InxGa1−xAs (x = 0.25)/InxAl1−xAs (x = 0.4375) interface, (001) orientation, at the in-plane lattice constant of AlAs0.375P0.625 | ML-HSE06 + SOC (remark: this method failed a lab check) | band offset VBM(In0.25Ga0.75As) − VBM(In0.4375Al0.5625As): 0.27 eV
InxAl1−xAs (x = 0.8125)/InxAl1−xP (x = 0.6875) interface, (001) orientation, at the in-plane lattice constant of Al0.0625Ga0.9375As0.625Sb0.375 | ML-HSE06 + SOC (remark: this method failed a lab check) | band offset VBM(In0.8125Al0.1875As) − VBM(In0.6875Al0.3125P): 0.59 eV
InxAl1−xAs (x = 0.3125)/InxGa1−xAs (x = 0.125) interface, (001) orientation, at the in-plane lattice constant of InP | ML-HSE06 + SOC (remark: this method failed a lab check) | band offset VBM(In0.3125Al0.6875As) − VBM(In0.125Ga0.875As): -0.44 eV
ZnxCd1−xSe (x = 0.3125)/GaAs interface, (110) orientation, at the in-plane lattice constant of ZnTe | ML-HSE06 + SOC (remark: this method failed a lab check) | band offset VBM(Zn0.3125Cd0.6875Se) − VBM(GaAs): -1.01 eV
InxGa1−xN (x = 0.375)/In0.0625Al0.625Ga0.3125N interface, (0001) orientation, at the in-plane lattice constant of AlN | ML-HSE06 + SOC (remark: this method failed a lab check) | band offset VBM(In0.375Ga0.625N) − VBM(In0.0625Al0.625Ga0.3125N): 0.86 eV
HgxZn1−xS (x = 0.4375)/AlAs1−xPx (x = 0.875) interface, (001) orientation, at the in-plane lattice constant of GaP0.75Sb0.25 | ML-HSE06 + SOC (remark: this method failed a lab check) | band offset VBM(Hg0.4375Zn0.5625S) − VBM(AlAs0.125P0.875): -0.30 eV
Ge0.875Sn0.125/Si0.84375Ge0.15625 on Si0.25Ge0.75(001) | ML-HSE06 + SOC (remark: this method failed a lab check) | band offset VBM(Ge0.875Sn0.125) − VBM(Si0.84375Ge0.15625): 0.84 eV
InAs0.9375P0.0625/InAs0.5P0.5 on GaAs(110) | ML-HSE06 + SOC (remark: this method failed a lab check) | band offset VBM(InAs0.9375P0.0625) − VBM(InAs0.5P0.5): 0.26 eV
InxGa1−xAs (x = 0.3125)/AlxGa1−xAs (x = 0.1875) interface, (001) orientation, at the in-plane lattice constant of In0.375Al0.625As | ML-HSE06 + SOC (remark: this method failed a lab check) | band offset VBM(In0.3125Ga0.6875As) − VBM(Al0.1875Ga0.8125As): 0.01 eV
HgxZn1−xTe (x = 0.0625)/MgS interface, (110) orientation, at the in-plane lattice constant of Ge | ML-HSE06 + SOC (remark: this method failed a lab check) | band offset VBM(Hg0.0625Zn0.9375Te) − VBM(MgS): 2.54 eV
InxGa1−xAs (x = 0.8125)/In0.1875Al0.8125As0.75Sb0.25 interface, (001) orientation, at the in-plane lattice constant of Al0.0625Ga0.9375Sb | ML-HSE06 + SOC (remark: this method failed a lab check) | band offset VBM(In0.8125Ga0.1875As) − VBM(In0.1875Al0.8125As0.75Sb0.25): 0.05 eV
In0.125Al0.5625Ga0.3125N/Mg0.1875Cd0.1875Zn0.625O interface, (10−10) orientation, at the in-plane lattice constant of GaN | ML-HSE06 + SOC (remark: this method failed a lab check) | band offset VBM(In0.125Al0.5625Ga0.3125N) − VBM(Mg0.1875Cd0.1875Zn0.625O): -0.20 eV
Al0.125Ga0.875As/Al0.8125Ga0.1875As0.75P0.25 on GaAs(001) | ML-HSE06 + SOC (remark: this method failed a lab check) | band offset VBM(Al0.125Ga0.875As) − VBM(Al0.8125Ga0.1875As0.75P0.25): 0.49 eV
In0.3125Ga0.6875As/In0.25Al0.75P on In0.125Ga0.875As(001) | ML-HSE06 + SOC (remark: this method failed a lab check) | band offset VBM(In0.3125Ga0.6875As) − VBM(In0.25Al0.75P): 0.84 eV
In0.75Ga0.25As0.4375P0.5625/InP interface, (001) orientation, at the in-plane lattice constant of In0.75Al0.25As | ML-HSE06 + SOC (remark: this method failed a lab check) | band offset VBM(In0.75Ga0.25As0.4375P0.5625) − VBM(InP): 0.23 eV
Si1−xGex (x = 0.71875)/Si1−xGex (x = 0.96875) interface, (001) orientation, at the in-plane lattice constant of Si0.875Ge0.125 | ML-HSE06 + SOC (remark: this method failed a lab check) | band offset VBM(Si0.28125Ge0.71875) − VBM(Si0.03125Ge0.96875): -0.27 eV